Surrogate-model predictions

1. CuAu-type InGaAs2, pair made of Cl replacing As and an interstitial Li atom, ordered arrangement of the alloy atoms: surrogate HSE06 hybrid DFT pairing energy (Cl_As⁰ + Li_i⁺ ⇌ (Cl_As-Li_i)⁺, positive means attraction) 0.22 eV
2. 4H-SiC in P63mc, hexagonal, pair made of Be replacing Si and vanadium replacing Si: ML-predicted HSE06 hybrid DFT (remark: shallow levels aren't counted) double acceptor level (-/2-) above E_v 1.96 eV
3. diamond cubic Si, pair made of a K substitutional and a Se substitutional: estimated HSE06 hybrid DFT pairing energy (K_Si⁻ + Se_Si⁺ ⇌ (K_Si-Se_Si)⁰, positive means attraction) 2.56 eV
4. bixbyite In2O3, indium divacancy: surrogate HSE06 hybrid DFT pairing energy (E_F at midgap, positive means attraction) 1.31 eV